Estimates, from a fitted model

# ML-estimated linear expansion coefficient [10⁻⁶/K]; ML-estimated bulk modulus B [GPa]; ML-estimated thermal conductivity [W/(m K)]; ML-estimated Young's modulus [GPa]
YbNb2TiC2 (P63/mmc) 7.3 160 19.8 216
Cd$_2$SnGeP$_4$ 5.9 72 6.2 87
Mo$_{0.3}$V$_{0.7}$ 7.7 210 41.8 141
Ba$_3$Fe$_2$Si$_3$O$_{12}$ 7.4 90 3.39 110
ordered Cs$_{0.25}$Rb$_{0.75}$F 30.8 27 1.02 32.1
YCo$_2$O$_2$ 13.9 140 8.2 163
Zn$_{0.37}$Mn$_{2.63}$O$_4$ 8.3 180 4.25 150
HoMoHO$_4$ 8.7 130 3.10 158
CaTi$_{3.53}$Fe$_{0.47}$Cu$_3$O$_{12}$ 9.5 210 3.02 255
Ba(HS)$_2$ 18.1 21 2.27 26.3
Re$_{0.6}$Fe$_{0.4}$ 7.5 310 19.3 374
CrFePdCo 14.1 160 18.2 195
GaW$_3$ 6.1 280 28.7 369
Er$_3$C$_4$Os 8.4 180 9.0 245
YbRuO$_4$ 6.9 180 4.49 192
Li$_3$Ta$_2$AlO$_8$ 12.9 130 2.19 183
Cu$_3$(AsS$_4$)$_2$ 13.6 39 2.06 51
Co$_{1.2}$Rh$_{0.8}$N$_{0.721}$In$_{0.159}$ 11.2 230 6.3 198
Hf$_{0.99}$Ti$_{0.01}$C 7.3 240 36.7 449
SiCu2Re 11.6 200 21.3 197
Ti2GaC0.85N0.15 8.8 160 30.8 265
Mo0.99W0.01 5.1 270 157 330
Na$_{0.94}$Ti$_{0.31}$Ni$_{0.69}$O$_2$ 13.1 130 3.27 165
VBO$_4$ 15.4 34 10.8 75